Machine-learning estimates, not calculations

Within ML-estimated r2SCAN, migration of the In interstitial in tetragonal SrTiO3 (space group I4/mcm) (1+ charge state) is found to have a migration barrier of 1.11 eV.